## monoclinic BiGa8Cd8P7S8 in P21/c, temperature: 300
ML-r2SCAN+rVV10 results
isotropic average of the lattice thermal conductivity tensor at 300 K without isotopic disorder (phonon Boltzmann equation, r2SCAN meta-GGA): 4.6 W/m·K

## cubic Cd3Zn3Ti8Sr2O24 in Im-3
ML-DFT (r2SCAN) results
isotropic average of the lattice thermal conductivity tensor at 300 K without isotopic disorder (phonon Boltzmann equation, r2SCAN meta-GGA): 2.61 W/m·K

## monoclinic CoYSr2O5 in P21/c, temperature: 300
ML-DFT (r2SCAN) results
isotropic average of the lattice thermal conductivity tensor at 300 K without isotopic disorder (phonon Boltzmann equation, r2SCAN meta-GGA): 2.10 W/m·K

## NaCa6LaCd7As6Se6 in Pm, at 300 K
ML-DFT (r2SCAN) results
κL (isotopically pure): 1.55 W/m·K

## hexagonal ZrMnO3 in P63cm, at 300 kelvin
ML-r2SCAN+U results
κL (isotopically pure): 6.0 W/m·K

## MnGa8SnSe6S8 in C2, at 300 K
ML-DFT (r2SCAN) results
κL (isotopically pure): 3.2 W/m·K

## In7AlP8 in F-43m
ML-DFT (r2SCAN) results
isotropic average of the lattice thermal conductivity tensor at 300 K without isotopic disorder (phonon Boltzmann equation, r2SCAN meta-GGA): 37 W/m·K

## triclinic Ga2Ca2Ba6IN7 in P1, at 300 kelvin
ML-DFT (r2SCAN) results
κL (isotopically pure): 1.07 W/m·K

## tetragonal Yb2Ge3H2S3Cl8 in I4/mmm
ML-r2SCAN+rVV10 results
isotropic average of the lattice thermal conductivity tensor at 300 K without isotopic disorder (phonon Boltzmann equation, r2SCAN meta-GGA): 0.72 W/m·K

## LaCo3O6 in C2/m, temperature: 300
ML-DFT (r2SCAN) results
isotropic average of the lattice thermal conductivity tensor at 300 K without isotopic disorder (phonon Boltzmann equation, r2SCAN meta-GGA): 31.3 W/m·K

## rhombohedral HfCa4S6 in R-3c, at 300 kelvin
ML-r2SCAN+rVV10 results
κL (isotopically pure): 1.54 W/m·K

## rhombohedral MnFeTiV3O12 in R3c, at 300 kelvin
ML-r2SCAN+U results
κL (isotopically pure): 2.35 W/m·K